Surrogate-model predictions

Zr2Si(001) deposited on Ba2ZnAs2(010); surrogate r2SCAN+rVV10 (remark: this method failed a lab check: work of separation); work of separation 1.7 J/m²
Ag2O3(010) deposited on Ca2ZnN2(001); surrogate r2SCAN+rVV10; work of separation 4.1 J/m²
Ti3AlC(100) deposited on YP(100); surrogate r2SCAN+rVV10; work of separation 3.1 J/m²
Pn-3m SiC2N4(100) on P-3m1 SnSe2(0001); surrogate r2SCAN+rVV10; work of separation 0.2 J/m²